Estimates, from a fitted model

Columns: ML-estimated formation enthalpy [eV/atom]; ML-estimated Debye temperature [K]; ML-estimated melting point [K]; ML-estimated Youngs modulus [gigapascals]
BiIr3, 0.11 232 1766 210
GdNi6, -0.25 375 1739 180
V3Mn, -0.14 456 1824 170
Al6CdSeS9, -1.28 321 1497 57
YAgF4, -3.32 316 1163 77
NbZn0.2Pd1.8, -0.39 311 1670 200
BRu2, -0.15 481 1935 320
F4Os, -1.68 223 590 43
Mn6P4.86As0.54, -0.51 520 1347 230
LiBrO3 [R3m], -0.73 316 567 46
Rb5TcF9, -2.89 231 936 33
Na6Hf3In2B2N10, -0.88 367 1428 110
ordered Al0.5Ga0.5F5, -2.28 339 390 42
pyrochlore Tb2Zr2O7, -3.84 520 2512 230
HoAs2V2ClO11, -2.22 379 1213 90
Ni3Au, 0.00 317 1484 170